Estimates, from a fitted model

Table. ML-estimated heat conductivity [W/(m K)].
K₇Sb₃Se₈: 0.79
Pb₀.₈₆Sn₀.₁₄S: 0.8
GdYSO: 11
AgCoTe₂: 12
Te₀.₀₅Se₀.₉₅: 1.0
BeAl₁.₉Cr₀.₁O₄: 19
LaNb₂Ag₂BrO₇: 0.8
BaZrNb₂O₈: 1.7
Hg(SbS₂)₂: 0.8
Ge₀.₉₈Se₀.₀₂O₂: 23
SbRhTiO₆: 9
VGaWO₇ (P1̄): 2.5
Ni0.01Co0.99As3 (Im-3): 12
CdSi₀.₂Ge₀.₈As₂: 2.9
CrS3Si: 2.8
Rb₃Bi₂I₆Br₃: 0.23
Sr₀.₈₅Ba₀.₁₅Cu₂B₂O₆: 4.0
RbNaO: 1.7
Yb₂Te₄O₁₁: 2.0
Ba₀.₇₂Sr₀.₂₈MoO₄: 3.0
Hf₀.₂₅Zr₀.₇₅Se₃ (P2₁/m): 2.1
YbGaO₃: 6.0
EuAg₇Se₅: 0.33
Be13P: 59